Estimates, from a fitted model

For comparison, Cs2YH5 has an ML-estimated bulk modulus of 18 GPa. For comparison, Zr2S3 has an ML-estimated enthalpy of formation of -1.84 eV atom⁻¹.